Properties predicted by machine learning

Task: estimate the ML-r2SCAN+rVV10 result for amorphous In64Ta36 oxide (remark: a learned potential made the glass).
Answer: density 7.5 g/cm³

Q: What does ML-r2SCAN+rVV10 give for a-Ca0.54B0.42Si0.04O1.25 (remark: a learned potential made the glass)?
A: The density is 2.8 g/cm³.

Task: estimate the ML-r2SCAN+rVV10 result for amorphous Hf45La41Al14 oxide (remark: a learned potential made the glass).
Answer: density 7.3 g/cm³

Q: What does ML-r2SCAN+rVV10 give for amorphous Si41Ga33Al26 oxide (remark: a learned potential made the glass)?
A: The density is 3.2 g/cm³.

Q: What does ML-r2SCAN+rVV10 give for a-In0.03Ge0.23Se0.74 (remark: a learned potential made the glass)?
A: The density is 4.2 g/cm³.

Q: What does ML-r2SCAN+rVV10 give for a-Y0.61P0.23Sr0.16O1.65 (remark: a learned potential made the glass)?
A: The density is 4.6 g/cm³.

Task: estimate the ML-r2SCAN+rVV10 result for amorphous silicon aluminum calcium oxynitride (Al/(Si+Al+Ca) = 0.36, Ca/(Si+Al+Ca) = 0.24, N/(N+O) = 0.59) (remark: a learned potential made the glass).
Answer: density 3.0 g/cm³

Q: What does ML-r2SCAN+rVV10 give for a-Ge0.07Te0.29S0.64 (remark: a learned potential made the glass)?
A: The density is 3.5 g/cm³.

Q: What does ML-r2SCAN+rVV10 give for amorphous La63Si37 oxynitride with 38% N (remark: a learned potential made the glass)?
A: The density is 5.4 g/cm³.

Q: What does ML-r2SCAN+rVV10 give for amorphous As44Ga9Te47 (remark: a learned potential made the glass)?
A: The density is 5.3 g/cm³.

Task: estimate the ML-r2SCAN+rVV10 result for amorphous As19Sb17S53Te11 (remark: a learned potential made the glass).
Answer: density 3.9 g/cm³

Q: What does ML-r2SCAN+rVV10 give for a-Si0.72B0.16P0.12O1.98 (remark: a learned potential made the glass)?
A: The density is 2.2 g/cm³.

Task: estimate the ML-r2SCAN+rVV10 result for a-K0.62Sb0.12S0.26 (remark: a learned potential made the glass).
Answer: density 3.4 g/cm³

Task: estimate the ML-r2SCAN+rVV10 result for amorphous Si72Ge21B7 oxynitride with 39% N (remark: a learned potential made the glass).
Answer: density 2.9 g/cm³

Task: estimate the ML-r2SCAN+rVV10 result for amorphous La51Ti37Au12 oxide (remark: a learned potential made the glass).
Answer: density 5.9 g/cm³

Task: estimate the ML-DFT (r2SCAN) result for W0.8Nb0.08B0.12 metallic glass (remark: a learned potential made the glass).
Answer: density 16.5 g/cm³

Q: What does ML-DFT (r2SCAN) give for amorphous Co84Ti9Ni7 (remark: a learned potential made the glass)?
A: The density is 8.5 g/cm³.

Task: estimate the ML-DFT (r2SCAN) result for Fe0.55Co0.16Si0.14B0.15 metallic glass (remark: a learned potential made the glass).
Answer: density 7.1 g/cm³

Task: estimate the ML-r2SCAN+rVV10 result for a-Si0.38B0.32P0.22Zn0.08O1.87 (remark: a learned potential made the glass).
Answer: density 2.3 g/cm³

Task: estimate the ML-r2SCAN+rVV10 result for amorphous Si95Zr5 oxynitride with 49% N (remark: a learned potential made the glass).
Answer: density 2.9 g/cm³

Q: What does ML-r2SCAN+rVV10 give for amorphous Zr57Fe30Lu13 oxide (remark: a learned potential made the glass)?
A: The density is 6.0 g/cm³.

Q: What does ML-r2SCAN+rVV10 give for a-Ge0.41Se0.47S0.12 (remark: a learned potential made the glass)?
A: The density is 4.3 g/cm³.

Q: What does ML-r2SCAN+rVV10 give for a-Ge0.45Zn0.37In0.18O1.54 (remark: a learned potential made the glass)?
A: The density is 5.3 g/cm³.

Task: estimate the ML-r2SCAN+rVV10 result for a-Sn0.95Si0.05O2 (remark: a learned potential made the glass).
Answer: density 6.4 g/cm³

Q: What does ML-r2SCAN+rVV10 give for amorphous Ti12S60Se28 (remark: a learned potential made the glass)?
A: The density is 2.9 g/cm³.

Q: What does ML-r2SCAN+rVV10 give for a-Zn0.75W0.2Si0.05O1.45 (remark: a learned potential made the glass)?
A: The density is 5.8 g/cm³.

Q: What does ML-r2SCAN+rVV10 give for amorphous zirconium aluminum oxynitride (Al/(Zr+Al) = 0.2, N/(N+O) = 0.6) (remark: a learned potential made the glass)?
A: The density is 5.2 g/cm³.

Task: estimate the ML-r2SCAN+rVV10 result for a-P0.88Si0.12O2.44 (remark: a learned potential made the glass).
Answer: density 2.5 g/cm³

Q: What does ML-r2SCAN+rVV10 give for amorphous Si59La29Mg12 oxynitride with 53% N (remark: a learned potential made the glass)?
A: The density is 4.2 g/cm³.

Task: estimate the ML-DFT (r2SCAN) result for amorphous Si77B18Zr5 (remark: a learned potential made the glass).
Answer: density 4.0 g/cm³

Q: What does ML-r2SCAN+rVV10 give for amorphous silicon aluminum zirconium oxynitride (Al/(Si+Al+Zr) = 0.26, Zr/(Si+Al+Zr) = 0.19, N/(N+O) = 0.28) (remark: a learned potential made the glass)?
A: The density is 3.3 g/cm³.

Q: What does ML-r2SCAN+rVV10 give for amorphous Ag63Sb16Zr11Al10 oxide (remark: a learned potential made the glass)?
A: The density is 6.6 g/cm³.